Neural-network predictions for real and hypothetical materials (not first-principles results)

## monolayer GaTe on Ir(100)
ML-r²SCAN+rVV10 with HSE06 band edges results
remark: this method failed a lab check
electron barrier: 0.9 eV

## monolayer GeSe on Pd(100)
ML-r²SCAN+rVV10 with HSE06 band edges results
remark: this method failed a lab check
electron barrier: 0.8 eV